| compound | space group | system | functional | remark | result |
|---|---|---|---|---|---|
| CaSiTeO6 | P312 | - | ML-r2SCAN meta-GGA | - | energy of formation -2.33 eV per atom |
| FeSn2F6 | P-1 | - | ML-HSE06 hybrid DFT | - | electronic permittivity 3.06 |
| Ag2CdSnSeS3 | Cm | (010) surface | an ML model of the study of adsorption in HSE06 (starting from r2SCAN's structures) | - | adsorption energy of CO by HSE06 -0.29 eV |
| In0.5625Al0.3125Ga0.125As–Hg0.4375Cd0.0625Mg0.5S0.8125Se0.125Te0.0625 heterointerface on a (001) GaSb substrate | - | - | ML-HSE06 with spin–orbit coupling | this method failed a lab check | electron barrier from the first layer into the second -0.05 eV |
| a-Ga2O3-Ta2O5-In2O3-Al2O3 (molar ratio 51:23:14:12) | - | - | ML-r2SCAN meta-GGA | a learned potential made the glass | static dielectric constant 13.0 |
| cesium lithium thorium sulfide CsLiThS3 | Cmcm, No. 63 | - | ML-HSE06 hybrid DFT | - | predicted band gap 3.76 eV |
| potassium nickel oxide K5Ni6O12 | P1, No. 1 | - | ML-r2SCAN+U | - | predicted band gap 0.88 eV |
| a-Te72Ta28 | - | - | ML-r2SCAN meta-GGA | a learned potential made the glass | static dielectric constant 22.5 |